Neural-network predictions for possibly hypothetical materials (not calculations):

Task: estimate the ML-r2SCAN + SOC result for Sr10Mg5WU4O30 [P-1].
Answer: conduction-band spin-splitting constant α 0.000 eV Å

Task: estimate the ML-r2SCAN result for Zr4BiSbTe2 [P-6m2].
Answer: imaginary part of the interband dielectric function at 3 eV 12